Predictions of a model fitted to DFT for possibly hypothetical materials (not calculations)

Pt2Ni3 (space group No. 12); ML-r2SCAN, quasi-harmonic to first order; r2SCAN-calculated average linear thermal expansivity at T = 300 K 11 10⁻⁶/K
HfMg2V2SiO14 (space group No. 7); ML-r2SCAN+U; mean linear CTE at 300 K 7 10⁻⁶/K
ZnSiP2 (space group No. 122); ML-r2SCAN, quasi-harmonic to first order; r2SCAN-calculated average linear thermal expansivity at T = 300 K 5 10⁻⁶/K
SrBi2O6 (space group No. 162); ML-r2SCAN, quasi-harmonic to first order; r2SCAN-calculated average linear thermal expansivity at T = 300 K 7 10⁻⁶/K
LaCu2Zn2 (space group No. 139); ML-r²SCAN; mean linear CTE at 300 K 16 10⁻⁶/K
SAl11O17 (space group P63/mmc); ML-r2SCAN, quasi-harmonic to first order; r2SCAN-calculated average linear thermal expansivity at T = 300 K 5 10⁻⁶/K
Al7Ge3N3 (space group No. 186); ML-r²SCAN; mean linear CTE at 300 K 8 10⁻⁶/K
CsScO2 (space group No. 166); ML-r²SCAN; mean linear CTE at 300 K 14 10⁻⁶/K
Be2Si2As3Sb (space group No. 36); ML-r²SCAN; mean linear CTE at 300 K 6 10⁻⁶/K
LuZrTiHg5Ru2 (space group No. 201); ML-r2SCAN, quasi-harmonic to first order; r2SCAN-calculated average linear thermal expansivity at T = 300 K 13 10⁻⁶/K
RaEuF4 (space group No. 141); ML-r2SCAN, quasi-harmonic to first order; r2SCAN-calculated average linear thermal expansivity at T = 300 K 19 10⁻⁶/K
Ag3Sn (space group Pmmn); ML-r²SCAN; mean linear CTE at 300 K 23 10⁻⁶/K